Ru3Ta on a HfO2 substrate / ML-DFT-r2SCAN (remark: a learned potential made the glass) / unrelaxed work of separation 2.4 J/m²